{"formula": "Na2KCsBr4", "sg": "Cmcm", "xc": "ML-r2SCAN+rVV10", "average electron effective mass [m_e]": 0.4}
{"formula": "TlAl3As4", "sg": "Ccc2", "case": "Al vacancy defect (Vac_Al)", "xc": "ML-HSE", "remark": "further charges may be stable", "E(+/0) - E_VBM [eV]": 0.6}
{"formula": "PbRhTe", "sg": "P21/c", "case": "(11-1)-oriented surface", "xc": "ML-r²SCAN", "work function φ [eV]": 4.4}
{"formula": "Sr4Zn3In7Pt", "sg": "Cmme", "xc": "ML-r²SCAN", "modulus of rigidity (G) [GPa]": 28}